MgFe28NiO2 (P2/m) | ML-r²SCAN | theoretical density: 7.4 g/cc
ordered Cs1.5K0.5NaSb (P-1, no. 2) | ML-r²SCAN+rVV10 | effective electron mass in the c direction: 0.21 m₀
C8H18BrNaN2O4 (Fdd2, no. 43) | ML-r²SCAN+rVV10 shifted to the HSE06 gap | refractive index at 589 nm: 1.6
LaP2O2N3 (P21/c, no. 14) | ML-DD-r²SCANH with spin-orbit coupling | DD-r2SCANH minimum direct gap minus fundamental gap: 0.07 eV
RuPdSn2 (Pn-3) | ML-r²SCAN | bulk modulus: 149 GPa
MgMnF6 (P-31c, no. 163) | ML-r²SCAN+U | mh* (DOS): 14 m₀
Mg2Rh5SiC2 (P4/mbm) | ML-r²SCAN | transverse sound velocity: 3.3 km/s
Rh5Pt (P-62m, no. 189) | ML-r²SCAN | visible transmittance T_vis at a film thickness of 10 nm: 11 %
BaCa2YIr (P-1, no. 2) | ML-r²SCAN | transverse sound velocity: 1.7 km/s
Sr2Yb3 (Immm, no. 71) | ML-r²SCAN | highest plasma frequency ωp in any direction: 2.0 eV
CaInGa2Co2O12 (P42/mmc, no. 131) | ML-r²SCAN | largest atom-resolved magnetic moment: 1.2 Bohr magnetons
CaPt2GeSb (P21/m, no. 11) | ML-r²SCAN | dielectric loss factor ε″ at 633 nm wavelength: 13